Approximate values: calculated results with some random noise added.

Using approximate r2SCAN+rVV10 with HSE06 band edges, we find that the valence offset (film less substrate) for cubic Li2Se(111) on a rhombohedral SnSb2Te4(0001) substrate is about -0.31 eV.
With the approximate r2SCAN+rVV10 with HSE06 band edges functional, the valence offset (film less substrate) for orthorhombic LaScO3(111) on a rhombohedral RbHoSe2(10-14) substrate (remark: 4f levels left out) works out to -2.29 eV.
Next is orthorhombic BaSi2O5(100) on a tetragonal BaS3(101) substrate, where approximate r2SCAN+rVV10 with HSE06 band edges puts the valence offset (film less substrate) at -2.5 eV.
Entry for monoclinic ScAl3N4(010) [wurtzite (11-20)] on a monoclinic HfZrO4(10-2) [ferroelectric hafnia (210)] substrate: approximate r2SCAN+rVV10 with HSE06 band edges valence offset (film less substrate) = about 1.78 eV.
The table lists the approximate r2SCAN+rVV10 with HSE06 band edges valence offset (film less substrate) for orthorhombic Sb2S3(101) on a tetragonal Ga2Te5(101) substrate as about -0.61 eV.
As for trigonal Si3N4(10-10) on a tetragonal BaSrTi2O6(100) [perovskite (110)] substrate, the valence offset (film less substrate) with approximate r2SCAN+rVV10 with HSE06 band edges comes out at about 1.48 eV.
For reference, the approximate r2SCAN+rVV10 with HSE06 band edges valence offset (film less substrate) for Fm-3m Li2Te(111) on Fm-3m K2Se(111) is about 0.59 eV.
Approximate r2SCAN+rVV10 with HSE06 band edges predicts the valence offset (film less substrate) for cubic InP(100) on a tetragonal Pb2ZrTiO6(110) [perovskite (100)] substrate to be 0.60 eV.
Estimated valence offset (film less substrate) for trigonal CaCd2P2(0001) on a monoclinic SrSiO3(10-1) substrate (approximate r2SCAN+rVV10 with HSE06 band edges): 4.7 eV.
What does approximate r2SCAN+rVV10 with HSE06 band edges give for the valence offset (film less substrate) of cubic AlP(100) on a tetragonal SrMoO4(001) substrate? about 3.92 eV.
The approximate r2SCAN+rVV10 with HSE06 band edges valence offset (film less substrate) for perovskite GdGaO3(001) on a palmierite-type Ba3V2O8(01-12) substrate (remark: 4f levels left out) is 0.95 eV.
Here the valence offset (film less substrate) for cubic FeSi(100) on a h-YInO3(10-10) substrate is given by approximate r2SCAN+rVV10 with HSE06 band edges as 3.00 eV.
The approximate r2SCAN+rVV10 with HSE06 band edges valence offset (film less substrate) for tetragonal AgGaS2(101) on a trigonal Te(10-10) substrate is -1.4 eV.
As for Pnma YF3(111) on P42/mnm SnO2(100), the valence offset (film less substrate) with approximate r2SCAN+rVV10 with HSE06 band edges comes out at about -1.40 eV.
Question: For rhombohedral BaTiO3(11-20) on an orthorhombic ZrGeTe4(010) substrate, what is the valence offset (film less substrate) in approximate r2SCAN+rVV10 with HSE06 band edges? Answer: -3.1 eV.
